Ba2LiAsS (space group I4/mmm) by ML-r2SCAN+rVV10 -> G 25 GPa